Fm-3m CdF2(110) on Pmc21 ScAlN2(010) [wurtzite (10-10)]
functional: ML-r2SCAN+rVV10 with HSE06 band edges
conduction band lineup (CdF<sub>2</sub> measured from ScAlN<sub>2</sub>): -2.80 eV

K<sub>2</sub>Te<sub>3</sub>O<sub>4</sub> (space group Fddd)
functional: ML-r2SCAN
bulk modulus: 22 GPa

Hf2SiO6 (space group F-43m)
functional: ML-r2SCAN
atomization energy per atom: 7.25 eV per atom

BeGa<sub>2</sub>O<sub>4</sub> (space group Pnma)
functional: ML-r2SCAN+U
highest zone-center longitudinal optical phonon frequency: 1011 cm-1